Estimates, from a fitted model

For each compound: ML-estimated bulk modulus K [GPa]; ML-estimated mean atomic volume [Å³]; ML-estimated Young's modulus [GPa]
Zr0.75Ti0.25Se2: 38.1 24.1 55
Fe₀.₉₆₆₇Ga₀.₃₀₆₆Zn₀.₀₂₆₇: 141 12.48 145
Ba₃Al₂Cl₂O₅: 68 19.08 80
Ba₃PF₁₁: 44.3 16.08 44.5
orthorhombic Zr₅B₆ (space group #65): 187 12.63 366
Zn₀.₈₃Fe₀.₁₇Se: 59 22.7 69
PtH (platinum hydride): 215 8.83 138
C₀.₅Mo₃N₀.₅Ni₂: 339 12.11 346
KBe₂GaTe₄: 29.6 28.1 40.5
CrGaSb₃: 64 23.8 79
Ni₃NF₃: 123 10.53 151
As₄H₄S₆BrN: 16.5 18.97 22.9
V3P: 204 12.65 292
GeFeS: 102 14.64 190
ErB2BrO4: 79 13.38 99
B4Mo (space group Pnnm): 254 7.99 543